## Rh(100)/single-layer Bi2Se3 contact
ML-r²SCAN+rVV10 results
Wad (unrelaxed): 3.67 J/m2

## monolayer WSe2 on Ag(111)
ML-r²SCAN+rVV10 results
Wad (unrelaxed): 0.64 J/m2

## monolayer SnSe on CoSi2(111)
ML-r²SCAN+rVV10 results
Wad (unrelaxed): 0.94 J/m2

## monolayer GaTe on MoSi2(110)
ML-r²SCAN+rVV10 results
Wad (unrelaxed): 0.81 J/m2

## NiTe2/single-layer Bi2Se3 contact
ML-r²SCAN+rVV10 results
Wad (unrelaxed): 0.29 J/m2

## In(001)/single-layer GeS contact
ML-r²SCAN+rVV10 results
Wad (unrelaxed): 0.46 J/m2

## Sb(0001)/single-layer PtS2 contact
ML-r²SCAN+rVV10 results
Wad (unrelaxed): 0.26 J/m2

## HfSiS/single-layer antimonene contact
ML-r²SCAN+rVV10 results
Wad (unrelaxed): 0.28 J/m2

## Mo(110)/single-layer Bi2Se3 contact
ML-r²SCAN+rVV10 results
Wad (unrelaxed): 4.78 J/m2

## monolayer BiOBr on V(110)
ML-r²SCAN+rVV10 results
Wad (unrelaxed): 1.06 J/m2

## ZrSiTe/single-layer ZrS2 contact
ML-r²SCAN+rVV10 results
Wad (unrelaxed): 0.26 J/m2

## monolayer WSSe (Se side down) on Ca2N
ML-r²SCAN+rVV10 results
Wad (unrelaxed): 1.08 J/m2